These calculated values have been blurred a little, so none is exact

{"compound": "La2O3", "space_group": "P-3m1", "system": "Ge_La + V_La complex in charge state -2, hexagonal", "method": "approximate HSE06", "remark": "The lowest form's or the saddle's largest moves, in the smaller cell and then in HSE06, add up to over 0.8 Å, so HSE06's value is less sure", "activation energy for migration (within the (0 0 1) plane) [eV]": 1.69}
{"compound": "wurtzite GaN", "space_group": "P63mc", "system": "Ge occupying one Ga site next to a single Ge atom replacing Ga", "method": "approximate HSE06", "energy lowering upon pairing, Ge_Ga(+1) + Ge_Ga(+1) → Ge_Ga–Ge_Ga(+2) [eV]": -0.22}
{"compound": "ZrSiO4", "space_group": "I41/amd", "system": "complex of nitrogen in place of one oxygen atom and substitutional yttrium on the zirconium sublattice", "method": "approximate HSE06", "binding energy evaluated at mid-gap [eV]": -0.91}
{"compound": "alpha-Al2O3", "space_group": "R-3c", "system": "1NN complex of substitutional Ca on the Al site with Mg on the Al sublattice", "method": "approximate HSE06", "transition level above valence band (0/-1) [eV]": 1.39}
{"compound": "baddeleyite (ZrO2)", "system": "one Y atom in place of a host Zr atom immediately neighbouring a vacant O site", "method": "approximate HSE06", "transition level above valence band (0/-1) [eV]": 4.52}
{"compound": "2H-WSe2", "system": "interstitial H beside Re substituting for W", "method": "approximate HSE06", "location of ε(+2/+1) above the valence band edge [eV]": -0.33}
{"compound": "bixbyite In2O3", "system": "C on the O site next to a Mo atom occupying an In site", "method": "approximate HSE06", "remark": "the host may rearrange around C_O–Mo_In(+8); C_O–Mo_In(+8) may not be converged; C_O–Mo_In(+6) has rearranged away from the named sites; C_O–Mo_In(+6) may not be converged; the host may rearrange around C_O–Mo_In(+6); a level of C_O–Mo_In may be missing", "location of ε(+8/+6) above the valence band edge [eV]": 0.2}
{"compound": "zinc-blende GaP", "system": "Mg on Ga's site next to Zn on Ga's site", "method": "approximate HSE06", "(-1/-2) level measured from the valence band maximum [eV]": 0.51}
{"compound": "HfSiO4", "space_group": "I41/amd", "system": "F on O's site next to P on Si's site", "method": "approximate HSE06", "energy of the +2/0 transition below the conduction band bottom [eV]": 3.61}
{"compound": "MgO", "space_group": "Fm-3m", "system": "Zn_int in charge state 0, rock-salt", "method": "approximate r2SCAN", "kinetic barrier to long-range diffusion (in all three dimensions) [eV]": 0.69}
{"compound": "diamond cubic Si", "space_group": "Fd-3m", "system": "substitutional S on the Si sublattice beside S at a Si site", "method": "approximate HSE06", "complex binding energy for total charge +2 [eV]": 2.61}
{"compound": "4H-SiC", "space_group": "P63mc", "system": "S on the C sublattice immediately neighbouring one Ge atom in place of a host Si atom", "method": "approximate HSE06", "complex binding energy for total charge +2 [eV]": -0.04}
{"compound": "sinoite (Si2N2O)", "system": "nitrogen vacancy", "method": "approximate HSE06", "remark": "v_N(0) can rearrange into a lower defect; v_N can rearrange into a lower defect", "E(0/-1) − E_VBM [eV]": 3.88}
{"compound": "tetragonal SrTiO3", "system": "interstitial Ru atoms carrying total charge +4, unpaired electrons: 2", "method": "approximate HSE06", "remark": "The search reached its limit of time before it had tried every likely hop, so a lower path is likelier than usual; The test that the top is a first-order saddle didn't settle", "diffusion barrier (in all three dimensions) [eV]": 0.16}
{"compound": "cubic Y2O3", "system": "N in place of one O atom", "method": "approximate HSE06", "E(+4/+2) − E_VBM [eV]": 1.11}
{"compound": "HfZrO4", "space_group": "Pc", "system": "C at a site normally held by O directly beside substitutional Y on the Zr site, an ordered alloy", "method": "approximate HSE06", "remark": "the host may rearrange around C_O–Y_Zr(+3)", "transition level above valence band (+3/+2) [eV]": 2.7}